{"formula": "GaN–a-Ho0.9Ca0.1O1.45 interface", "xc": "ML-r²SCAN with hybrid band edges", "remark": "a learned potential made the glass; this method failed a lab check; 4f levels left out", "CBO (Ho0.9Ca0.1O1.45 minus GaN) [eV]": 1.29}
{"formula": "face-centered cubic Pt(110)/cubic FeS2(100) interface", "xc": "ML-r²SCAN+rVV10", "remark": "this method failed a lab check", "ideal work of separation (W_sep) [J m-2]": 2.41}
{"formula": "Nb42In7Bi7As", "sg": "Pmmn", "xc": "ML-r2SCAN meta-GGA", "estimated band-gap energy [eV]": 0.00}
{"formula": "GaN–a-Si0.7Tb0.3O1.85 interface", "xc": "ML-r²SCAN with hybrid band edges", "remark": "a learned potential made the glass; this method failed a lab check; 4f levels left out", "CBO (Si0.7Tb0.3O1.85 minus GaN) [eV]": 3.29}
{"formula": "Sr2Cu4BiSb3", "sg": "C2, no. 5", "xc": "ML-HSE06 hybrid DFT", "estimated band-gap energy [eV]": 0.00}
{"formula": "Mn4Co5S4", "sg": "P-43m", "xc": "ML-r2SCAN meta-GGA", "ΔHf [eV atom⁻¹]": -0.37}
{"formula": "Sr4ZrZnAu(211) surface", "sg": "Pm-3m, no. 221", "xc": "ML-r2SCAN meta-GGA", "work function [eV]": 2.58}
{"formula": "HfV(BO3)2", "sg": "R-3, no. 148", "case": "neutral vacant O site (Va_O), O-rich", "xc": "ML-r²SCAN+U", "E_f [eV]": 7.06}
{"formula": "AuZnBi", "sg": "R-3m", "case": "(10-17) surface", "xc": "ML-r²SCAN+rVV10", "work function [eV]": 4.30}
{"formula": "tetragonal Ba2PbO4(001)/cubic Si(111) heterojunction, lattice match 2", "xc": "ML-r²SCAN+rVV10 with HSE06 band edges", "valence-band offset (Ba2PbO4 minus Si) [eV]": -1.76}
{"formula": "Al(111)–zircon-type ScPO4(100) interface", "xc": "ML-r²SCAN+rVV10 with HSE06 band edges", "barrier height ΦBn [eV]": 1.55}
{"formula": "non-crystalline La–Al–Si–O (25.6 at.% La, 7.4 at.% Al, 5.8 at.% Si and 61.2 at.% O)", "xc": "ML-r2SCAN meta-GGA", "remark": "a learned potential made the glass", "estimated band gap including tail states [eV]": 4.16}
{"formula": "MgCd3S4", "sg": "P-43m", "case": "Ru on Cd's site", "xc": "ML-HSE06 hybrid DFT", "remark": "further charges may be stable", "(0/+1) thermodynamic transition level above the valence band edge [eV]": 1.18}
{"formula": "Sr2Cd3F10(001) surface", "sg": "C2/m, no. 12", "xc": "ML-r2SCAN meta-GGA", "γ_surf [J m-2]": 0.54}
{"formula": "ordered In0.5Al0.5P", "sg": "P-4m2, no. 115", "case": "H in an interstitial position (H_i)", "xc": "an ML model of the study of a defect (r²SCAN, against HSE06's band edges)", "remark": "further charges may be stable", "defect formation enthalpy at mid-gap EF under the growth conditions most favourable to the defect [eV]": 1.95}
{"formula": "crystalline TaVN2/a-ZrO2", "xc": "ML-r2SCAN meta-GGA", "remark": "a learned potential made the glass", "unrelaxed interfacial separation energy per unit area [J m-2]": 2.52}
{"formula": "Cr2Ag8Te5Se5", "sg": "P-3m1, no. 164", "xc": "ML-r²SCAN+rVV10", "ΔHf [eV atom⁻¹]": -0.17}
{"formula": "ScB12 contact to BAs(001)", "xc": "ML-r2SCAN meta-GGA", "specific interfacial energy [J m-2]": 1.71}
{"formula": "Ag2NiSiTeSe3", "sg": "Cm, no. 8", "case": "neutral vacant Se site (VSe), Se-rich", "xc": "ML-r²SCAN+rVV10", "E_f [eV]": 1.74}
{"formula": "GeSe3(010) surface", "sg": "Pna21, no. 33", "case": "from the bulk band edges", "xc": "ML-r²SCAN+rVV10", "ionization potential (IP) [eV]": 5.83}
{"formula": "V2Ni9Zn(113) surface", "sg": "P4/mmm, no. 123", "xc": "ML-r2SCAN meta-GGA", "work function [eV]": 4.99}
{"formula": "K2Y2Cd2S3O15", "sg": "P212121, no. 19", "xc": "ML-r2SCAN meta-GGA", "effective mass of electrons [m_0]": 0.59}
{"formula": "PuSiO4", "sg": "C2/m, no. 12", "case": "Cr at the Pu position (CrPu)", "xc": "ML-r²SCAN+rVV10 with HSE06 band edges", "remark": "further charges may be stable", "(0/+1) thermodynamic transition level above the valence band edge [eV]": 1.03}
{"formula": "Hg0.6875Cd0.0625Mg0.25Te0.875Se0.125/In0.8125Al0.1875P on Zn0.6875Mg0.3125S(001)", "xc": "ML-HSE06+SOC", "remark": "this method failed a lab check", "conduction-band offset (In0.8125Al0.1875P minus Hg0.6875Cd0.0625Mg0.25Te0.875Se0.125) [eV]": 0.82}